A fitted model's guesses for materials that may not exist (not first-principles results)

According to ML-r²SCAN+rVV10, CdSm2SrTe5 in Cmc21 has an E<sub>f</sub> of -1.5 eV atom⁻¹. At the ML-r2SCAN level, Ba2Pd4CuSb3 in P-4m2 shows an E<sub>f</sub> of -0.7 eV atom⁻¹. At the ML-r2SCAN level, Y2AgIn in P4/mmm shows an E<sub>f</sub> of -0.5 eV atom⁻¹. According to ML-r²SCAN+rVV10, monoclinic Ba<sub>4</sub>TeI<sub>4</sub> in C2/m has an E<sub>f</sub> of -1.9 eV atom⁻¹. At the ML-r2SCAN level, monoclinic NaTiZr<sub>2</sub>O<sub>6</sub> in C2/c shows an E<sub>f</sub> of -3.3 eV atom⁻¹. According to ML-r²SCAN+rVV10, monoclinic MnTaS<sub>4</sub> in P2/m has an E<sub>f</sub> of -1.0 eV atom⁻¹. According to ML-PBEsol, tetragonal Sr<sub>2</sub>GeMnN<sub>4</sub> in I-4 has an E<sub>f</sub> of -0.6 eV atom⁻¹. At the ML-r2SCAN level, rhombohedral FeIr<sub>2</sub>Pd in R-3m shows an E<sub>f</sub> of 0.0 eV atom⁻¹.